Neural-network predictions for real and hypothetical materials.

ML-r²SCAN run on Mg5In33Ga22 (space group P4/mmm), (100) surface finished: vacuum work function = 4.07 eV
ML-r2SCAN+rVV10 run on InSnSb (space group P3m1, #156), (10-11) surface plane finished: vacuum work function = 4.28 eV